Neural-network predictions for possibly hypothetical materials (not calculations)

compound; theory; work of adhesion W_adh for rigid separation [J/m^2]
monolayer BiOCl on Fe(110); ML-r²SCAN+rVV10; 0.6
CoSi2(110) contact to 1L-ZrS2; ML-r²SCAN+rVV10; 0.8
TiN(100) contact to 1L-PbI2; ML-r²SCAN+rVV10; 0.4
ZrSiTe contact to 1L-GaS; ML-r²SCAN+rVV10; 0.2
Nb2CS2 contact to 1L-SnSe; ML-r²SCAN+rVV10; 0.4
Ta(110) contact to 1L-BiOI; ML-r²SCAN+rVV10; 0.8
Rh(100) contact to 1L-HfS2; ML-r²SCAN+rVV10; 2.0
monolayer ZrS2 on Ir(110); ML-r²SCAN+rVV10; 2.4
HfTe2 contact to 1L-GaS; ML-r²SCAN+rVV10; 0.2
monolayer Bi2Te3 on Ru(10-10); ML-r²SCAN+rVV10; 3.3
Pt3Sn(111) contact to 1L-GeS; ML-r²SCAN+rVV10; 1.7
VSe2 contact to 1L-Bi2Te3; ML-r²SCAN+rVV10; 0.3
MoSi2(110) contact to 1L-Bi2Se3; ML-r²SCAN+rVV10; 1.2
Ru(10-11) contact to 1L-GaTe; ML-r²SCAN+rVV10; 1.5
Ir(111) contact to 1L-BiOCl; ML-r²SCAN+rVV10; 0.4
TiC(100) contact to 1L-WSSe (S side down); ML-r²SCAN+rVV10; 0.4
monolayer HfS2 on HfTe2; ML-r²SCAN+rVV10; 0.2
Td-WTe2 contact to 1L-BiOI; ML-r²SCAN+rVV10; 0.2
Sc(0001) contact to 1L-InSe; ML-r²SCAN+rVV10; 5.6
monolayer GaTe on ZrTe2; ML-r²SCAN+rVV10; 0.2
monolayer phosphorene on VS2; ML-r²SCAN+rVV10; 0.3
monolayer MoSSe (S side down) on Y(10-10); ML-r²SCAN+rVV10; 3.0
monolayer WSi2N4 on Nb(110); ML-r²SCAN+rVV10; 0.5
Ir(100) contact to 1L-BiOI; ML-r²SCAN+rVV10; 1.0
NiSi2(110) contact to 1L-GaSe; ML-r²SCAN+rVV10; 0.3
As(0001) contact to 1L-MoSSe (S side down); ML-r²SCAN+rVV10; 0.3
Rh(111) contact to 1L-BiOBr; ML-r²SCAN+rVV10; 0.6
ZrSiSe contact to 1L-SnS; ML-r²SCAN+rVV10; 0.3
Ca2N contact to 1L-GaTe; ML-r²SCAN+rVV10; 1.5
monolayer Bi2Te3 on RuAl(110); ML-r²SCAN+rVV10; 2.3
Co(0001) contact to 1L-Bi2Te3; ML-r²SCAN+rVV10; 1.4
monolayer Bi2Te3 on Ag(110); ML-r²SCAN+rVV10; 0.8